| crystal | space group | functional | stiffness matrix element C12 [GPa] |
|---|---|---|---|
| K2PdSi5S12 | P4/nbm | ML-r²SCAN+rVV10 and r²SCAN | 8 |
| Mg4ScCa3 | #47 | ML-r2SCAN | 29 |
| AlLa3Ge | #26 | ML-r2SCAN | 33 |
| Mn2TbGe2 | #139 | ML-r2SCAN | 47 |
| SrCr2(PO4)2 | P-1 | ML-r²SCAN+U | 53 |
| SrYPd2Si2 | P-3m1 | ML-r2SCAN | 87 |
| CrMnSr2O6 | #14 | ML-r²SCAN+U | 119 |
| C4H22Br3O10Pr | #8 | ML-r²SCAN+rVV10 | 16 |
| Sc3Au2Rh | P4/mmm | ML-r2SCAN | 105 |
| CuMg5P4 | #123 | ML-r2SCAN | 57 |
| Al3Ni7 | #12 | ML-r2SCAN | 158 |
| TaCu2SmBa2O8 | #123 | ML-r2SCAN | 118 |
| AlIn2AuCa | #107 | ML-r2SCAN | 36 |
| ZrPtCu | Pnma | ML-r2SCAN | 148 |
| C20H28FeLi2O26 | #12 | ML-r²SCAN+U+rVV10 | 18 |
| Sn3GaRh4Sr2 | #115 | ML-r2SCAN | 71 |